Machine-learning estimates, not calculations

Crystal  Functional  Remark  Separation work [J m⁻²]
NiSb(0001) [P6$_3$/mmc]/TaAs(103) [I4$_1$md] interface  ML-predicted r2SCAN+rVV10  -  2.86
Pm-3n Nb3Sn(111) on Pm-3m MgPd(100)  ML-predicted r2SCAN+rVV10  -  3.52
TiC(100) [Fm$\bar{3}$m]/Ba$_5$Sb$_4$(100) [Cmce] interface  ML-predicted r2SCAN+rVV10  this method failed a lab check: work of separation  1.08
Co$_2$MnGe(100) [Fm$\bar{3}$m]/Cr$_3$Si(100) [Pm$\bar{3}$n] interface  ML-predicted r2SCAN+rVV10  -  4.9